{"formula": "a-CaSiON (31.3 at.% Ca, 14.1 at.% Si, 44.8 at.% O and 9.8 at.% N)", "xc": "ML-r2SCAN with HSE06's shift", "remark": "a learned potential made the glass; this method failed a lab check", "predicted Tauc optical gap [eV]": 4.39}
{"formula": "a-As-Se-Mg (29 at.% Se and 26 at.% Mg, balance As)", "xc": "ML-r2SCAN with HSE06's shift", "remark": "a learned potential made the glass; this method failed a lab check", "predicted Tauc optical gap [eV]": 1.77}
{"formula": "amorphous zirconium tantalum niobium oxide (Zr0.58Ta0.32Nb0.1O2.21)", "xc": "ML-r2SCAN with HSE06's shift", "remark": "a learned potential made the glass; this method failed a lab check", "predicted Tauc optical gap [eV]": 4.60}
{"formula": "amorphous lead zirconium silicon oxide (Pb0.54Zr0.24Si0.22O1.46)", "xc": "ML-r2SCAN with HSE06's shift", "remark": "a learned potential made the glass; this method failed a lab check", "predicted Tauc optical gap [eV]": 3.41}
{"formula": "a-Te-Bi-Zr-O (cation ratio Te:Bi:Zr = 79:14:7)", "xc": "ML-r2SCAN with HSE06's shift", "remark": "a learned potential made the glass; this method failed a lab check", "predicted Tauc optical gap [eV]": 3.60}
{"formula": "a-Al-Zr-O (cation ratio Al:Zr = 83:17)", "xc": "ML-r2SCAN with HSE06's shift", "remark": "a learned potential made the glass; this method failed a lab check", "predicted Tauc optical gap [eV]": 5.61}
{"formula": "amorphous aluminum titanium hafnium germanium oxide (Al0.57Ti0.24Hf0.16Ge0.03O1.715)", "xc": "ML-r2SCAN with HSE06's shift", "remark": "a learned potential made the glass; this method failed a lab check", "predicted Tauc optical gap [eV]": 4.38}
{"formula": "amorphous Fe69Ge31 oxide", "xc": "ML-r2SCAN with HSE06's shift", "remark": "a learned potential made the glass; this method failed a lab check", "predicted Tauc optical gap [eV]": 4.01}